Estimated by a model fitted to DFT

ML-predicted HSE06 gives F on O's site next to Se on O's site in HfO2 (Pca21) an energy lowering upon pairing, F_O(+1) + Se_O(0) → F_O–Se_O(+1) of 0.25 eV.
ML-HSE06 gives substitutional S on the C site in the first coordination shell of the F_C substitutional defect in 4H-SiC (P63mc) a neutral binding energy of 1.71 eV.